Machine-learning estimates, not calculations

We ran ML-HSE on Lu on Hf's site next to Sr on Hf's site in HfO2 (Pca21) and found that its pairing energy (positive if bound) for Lu_{Hf}⁻ + Sr_{Hf}⁰ → (Lu_{Hf}–Sr_{Hf})⁻ is 0.22 eV.